Machine-learning estimates for real and hypothetical materials.

F₆FrPdTl in #149 was studied in ML-r²SCAN, where its hole density of states mass equals 22.1 m_e.

Sr3Pd3Zn2 in Cmcm was studied in ML-r²SCAN, where its states at the Fermi level equals 0.401 per eV per atom.

BiGaS₃ in #11 was studied in ML-r2SCAN+rVV10 and r2SCAN, where its electron polaron mass equals 0.53 m_e.

As₃Ba₅ClO₁₂ in #176 (at a temperature of 300 K) was studied in ML-r²SCAN, where its isochoric heat capacity equals 1.81 MJ/(m³ K).

Within ML-r²SCAN, AsCrFeLaO₇Sr₅ in #65 is found to have a mean sound speed of 3.57 km/s.

Within ML-r2SCAN with HSE06 band edges, O vacancy in BaGe4O9 in P321 (in the growth that favours it most) (remark: further charges may be stable) is found to have a formation energy with Fermi level at valence band top (charge +2) of -4.55 eV.

Ba₃Ge₆N₄O₉ in #143 was studied in ML-r²SCAN, where its electron mass (along c) equals 0.41 m_e.

Within ML-r2SCAN+U, Al₂CoO₄ in #141 is found to have a widest phonon gap of 0 cm-1.